# Neural-network predictions for known or invented materials (not first-principles results)

Calculations on the PtRu₃C (111) surface (Pm3̄m) with ML-LDA yield a work function Φ of 5.63 eV.
With ML-r2SCAN+rVV10, we obtain for copper(111) on B-terminated zirconium diboride (0001) (remark: this method failed a lab check) a work of separation (WoS) of 4.16 J/m^2.
With ML-r2SCAN+rVV10 with HSE06 band edges, we obtain for a Ta₄N₅(001) contact to Lu₂WO₆(001) (remark: this method failed a lab check) an electron barrier height of 0.68 eV.
With ML-HSE06+SOC, we obtain for Ge0.9375Sn0.0625/GaAs0.8125P0.1875 on In0.4375Ga0.5625As(001) (remark: this method failed a lab check) a conduction band offset of the second layer with respect to the first layer of 0.26 eV.
With an ML model of the study of adsorption in HSE06+D4 (starting from r2SCAN's structures), we obtain for the TiThB (111) surface (Cmcm) an energy change on hydrogen adsorption using the HSE06 hybrid functional with Grimme's D4 dispersion of -1.25 eV.
Calculations on As_Ga in YGa₃As₄ (I4̄2m) with ML-r2SCAN with HSE06 band edges (remark: further charges may be stable) yield an E(0/-) - E_VBM of 1.11 eV.
Calculations on Ni3Si on BeTe(001) with ML-r²SCAN yield an interface energy E_int of 1.52 J/m^2.
Calculations on the (311) surface of Sn6Rh8Ir8Ge7 (Fm-3m) with ML-r²SCAN yield a surface formation energy of 1.46 J/m^2.
Calculations on NaBrO₂ (P2₁/c) with ML-r²SCAN yield a CBM effective mass of 1.56 m_0.
Calculations on LaH2 on c-BN(110) with ML-r2SCAN with HSE06 band edges (remark: this method failed a lab check) yield an electron barrier height of 2.18 eV.
With ML-r2SCAN+rVV10, we obtain for the (011) surface of Mg2SnSiAs4 (Pc) a surface formation energy of 0.77 J/m^2.
Calculations on AlGaBN₃ (P2/c) with ML-r²SCAN yield a K_0 of 188 GPa.
Calculations on non-crystalline Ge₀.₀₉Si₀.₁₇Se₀.₇₄ with ML-r2SCAN+D3 (remark: a learned potential made the glass) yield an estimated electronic gap not counting tail states of 1.95 eV.
With ML-r2SCAN+rVV10, we obtain for the Bi₂PS₂ (201̄) surface (C2/m) (from the bulk band edges) an ionization potential of 4.29 eV.
With ML-HSE06+SOC, we obtain for InP/In0.4375Al0.1875Ga0.375As0.375P0.625 on InP(001) (remark: this method failed a lab check) a valence band offset of the first layer with respect to the second layer of -0.22 eV.
Calculations on Niᵢ diffusion in WNi₃O₆ (R3̄) (ion charge: 3, path: the easiest) with ML-r2SCAN+U on a learned potential's paths yield an activation energy for migration of 1.66 eV.
Calculations on a Co₂MnSi(110) contact to copper(I) chloride (110) with ML-r2SCAN+rVV10 with HSE06 band edges (remark: this method failed a lab check) yield an electron barrier height of 1.23 eV.
With ML-HSE06, we obtain for Bi_Te in Cu₂SiTe₃ (Cc) (remark: further charges may be stable) an E(0/-) - E_VBM of 0.04 eV.
With ML-r²SCAN, we obtain for the Ga₂SrSeS₃ (130) surface (Fddd) an ionization potential of 5.73 eV.
With ML-r2SCAN+rVV10 with HSE06 band edges, we obtain for a Nb₃B₄(101) contact to calcium fluoride (111) (remark: this method failed a lab check) an electron barrier height of 2.68 eV.
With ML-r²SCAN, we obtain for AuCu₄Ho (F4̄3m) (remark: 4f levels left out) an estimated band-gap energy of 0.00 eV.
With ML-r²SCAN, we obtain for Mg₂Na₂Si₄O₁₁ (P1̄) an effective mass (holes) of 9.2 m_0.
With an ML model of the study of a defect (r2SCAN, against HSE06's band edges), we obtain for a vanadium dopant on a Cu site in ZnCuO₂ (Pna2₁) (remark: further charges may be stable) a defect formation energy at mid-gap under the most favorable growth conditions of 1.74 eV.
With ML-r²SCAN, we obtain for Al₂ZnCu₅ (I4/mmm) an E_f of -0.16 eV atom⁻¹.